Approximate values from a learned model for real and hypothetical materials:

1. rhombohedral CdCN₂(011̄2) on orthorhombic BaTiO₃(100): ML-r2SCAN+rVV10 with HSE06 band edges valence offset (film less substrate) 1.35 eV
2. hexagonal WSe₂(0001) on cubic Y₂O₃(110): ML-r2SCAN+rVV10 with HSE06 band edges valence offset (film less substrate) 1.08 eV
3. mullite-type Bi₂Al₄O₉(010) on orthorhombic Au₂O₃(110): ML-r2SCAN+rVV10 with HSE06 band edges valence offset (film less substrate) -0.49 eV
4. P63/m Ba4Ta2O9(0001) on F-43m LiAlGe(110): ML-r2SCAN+rVV10 with HSE06 band edges valence offset (film less substrate) -3.21 eV
5. SiO₂(101) [P4₃2₁2] on orthorhombic AlInN₂(100) [wurtzite (11-20)]: ML-r2SCAN+rVV10 with HSE06 band edges valence offset (film less substrate) -2.32 eV
6. hexagonal MgTe(101̄0) on trigonal CaMg₂N₂(0001): ML-r2SCAN+rVV10 with HSE06 band edges valence offset (film less substrate) -0.73 eV
7. R-3m RbHoSe2(0001) on F-43m InSb(110): ML-r2SCAN+rVV10 with HSE06 band edges (remark: 4f levels left out) valence offset (film less substrate) 0.44 eV
8. cubic K₂O(110) on cubic OsSi(110): ML-r2SCAN+rVV10 with HSE06 band edges valence offset (film less substrate) -2.29 eV
9. rock-salt KI(110) on cubic Si(110), fit 3: ML-r2SCAN+rVV10 with HSE06 band edges valence offset (film less substrate) -2.29 eV
10. tetragonal AgGaS₂(101) on CsCl-type TlCl(100): ML-r2SCAN+rVV10 with HSE06 band edges valence offset (film less substrate) -0.18 eV
11. rock-salt MgO(100) on tetragonal CaHI(001), fit 2: ML-r2SCAN+rVV10 with HSE06 band edges valence offset (film less substrate) 0.49 eV
12. trigonal CaI₂(0001) on cubic ZnGa₂O₄(100): ML-r2SCAN+rVV10 with HSE06 band edges valence offset (film less substrate) 1.93 eV
13. monoclinic LaVO₄(001) on cubic CsPbCl₃(100): ML-r2SCAN+rVV10 with HSE06 band edges valence offset (film less substrate) -3.17 eV
14. cubic BaZrO₃(110) on trigonal SiO₂(011̄1): ML-r2SCAN+rVV10 with HSE06 band edges valence offset (film less substrate) 1.44 eV
15. R-3c AlF3(01-12) on P-3m1 CaMg2Bi2(10-11): ML-r2SCAN+rVV10 with HSE06 band edges valence offset (film less substrate) -7.25 eV
16. cubic InP(110) on half-Heusler TmNiSb(110), fit 2: ML-r2SCAN+rVV10 with HSE06 band edges (remark: 4f levels left out) valence offset (film less substrate) -1.04 eV
17. Fm-3m LiBr(100) on Fm-3m SrO(100): ML-r2SCAN+rVV10 with HSE06 band edges valence offset (film less substrate) -0.90 eV
18. F-43m SiGe(110) on I4/mmm XeF2(110), fit 3: ML-r2SCAN+rVV10 with HSE06 band edges valence offset (film less substrate) 2.07 eV
19. cubic GaSb(110) on tetragonal MgH₂(110), fit 2: ML-r2SCAN+rVV10 with HSE06 band edges valence offset (film less substrate) 3.31 eV
20. trigonal La₂O₃(0001) on rock-salt LuN(100): ML-r2SCAN+rVV10 with HSE06 band edges valence offset (film less substrate) -2.61 eV
21. cubic AlAs(100) on cubic Ba₂MgWO₆(100): ML-r2SCAN+rVV10 with HSE06 band edges valence offset (film less substrate) 2.93 eV
22. tetragonal SrCu₂O₂(100) on cubic RbI(110): ML-r2SCAN+rVV10 with HSE06 band edges valence offset (film less substrate) 1.63 eV
23. trigonal CaMg₂Sb₂(0001) on cubic Mg₂Ge(111): ML-r2SCAN+rVV10 with HSE06 band edges valence offset (film less substrate) -0.24 eV
24. cubic SrF₂(111) on orthorhombic MgB₇(001): ML-r2SCAN+rVV10 with HSE06 band edges valence offset (film less substrate) -5.48 eV
25. rock-salt NaI(100) on monoclinic Y₂SiO₅(101̄): ML-r2SCAN+rVV10 with HSE06 band edges valence offset (film less substrate) 1.68 eV
26. orthorhombic Al₂TiO₅(010) on rhombohedral Sb₂Te₂Se(0001), fit 2: ML-r2SCAN+rVV10 with HSE06 band edges valence offset (film less substrate) -4.18 eV
27. trigonal MgBr₂(0001) on rhombohedral LaAlO₃(011̄2): ML-r2SCAN+rVV10 with HSE06 band edges valence offset (film less substrate) -2.55 eV
28. tetragonal CsN₃(112) on tetragonal BAsO₄(100): ML-r2SCAN+rVV10 with HSE06 band edges valence offset (film less substrate) 4.72 eV
29. orthorhombic MoO₃(100) on cubic Si(111): ML-r2SCAN+rVV10 with HSE06 band edges valence offset (film less substrate) -2.30 eV
30. Fd-3m C(100) on Imma SiB3(010): ML-r2SCAN+rVV10 with HSE06 band edges valence offset (film less substrate) -0.02 eV
31. P4/nmm NdOCl(001) on Pm-3m BaSnO3(110): ML-r2SCAN+rVV10 with HSE06 band edges (remark: 4f levels left out) valence offset (film less substrate) 0.19 eV
32. rhombohedral CdCN₂(011̄2) on rhombohedral GeTe(112̄0): ML-r2SCAN+rVV10 with HSE06 band edges valence offset (film less substrate) -1.39 eV